ZnMn2GaO6 (P1) was studied in ML-r2SCAN+U, where its hole mass equals 1.61 m_e.